## PbTe(100)/Pb2ZrTiO6(110) [perovskite (100)] heterojunction
ML-r²SCAN+rVV10 with HSE06 band edges results
valence-band edge of PbTe above that of Pb2ZrTiO6: 1.85 eV

## amorphous arsenic-tellurium-sulfur (16 at.% As, 16 at.% Te and 68 at.% S)
ML-r²SCAN+D3 results
remark: a learned potential made the glass
E_form: 0.05 eV/atom

## N3Pt3F3 (R-3)
ML-r2SCAN meta-GGA results
r2SCAN high-frequency relative permittivity: 7.72

## NbMnIr (#189), neutral Mn vacancy (V_Mn), Mn-rich limit
ML-r2SCAN meta-GGA results
E_form: 1.89 eV

## HoMnFeGaC(20-3) surface (#12)
ML-r2SCAN meta-GGA results
surface energy γ: 1.78 J/m2

## Au(111) on top of MoO3(100), fit 2
ML-r²SCAN+rVV10 results
remark: this method failed a lab check
work of separation: 0.44 J/m2

## GaN covered by a-LaNO3
ML-r²SCAN with hybrid band edges results
remark: a learned potential made the glass; this method failed a lab check
conduction-edge offset (LaNO3 minus GaN): 1.55 eV

## RaMo2O4(PO4)2 (#14)
ML-r2SCAN meta-GGA results
static εr: 10.5

## CuB2O4 (#84)
ML-r²SCAN+U results
bulk modulus: 189 GPa

## NiCu3Sr4Al4 (R3m)
ML-r2SCAN meta-GGA results
estimated bandgap: 0.00 eV

## Bi2O2(C4O4) (#12), O vacancy (V_O)
ML-HSE06 hybrid DFT results
remark: further charges may be stable
charge-state transition level (0/-) referenced to the VBM: 2.71 eV

## interface between Rh3Te2 and Ge(110)
ML-r2SCAN meta-GGA results
interfacial energy per unit area (γ_int): 0.00 J/m2

## AuBr(001)/Zn2V2O7(110) heterojunction
ML-r²SCAN+rVV10 with HSE06 band edges results
valence-band edge of AuBr above that of Zn2V2O7: 2.31 eV

## interface of InxAl1−xAs (x = 0.5625) with In0.4375Al0.5625As0.75P0.25 on InP(001)
ML-HSE06 + spin-orbit coupling results
remark: this method failed a lab check
valence-band edge of In0.5625Al0.4375As above that of In0.4375Al0.5625As0.75P0.25: 0.11 eV

## CsRb2Na3H12N6 (Pnma)
ML-r²SCAN and r²SCAN+rVV10 results
static εr: 7.6

## HfCoRhSn (F-43m)
ML-r2SCAN meta-GGA results
bulk modulus: 178 GPa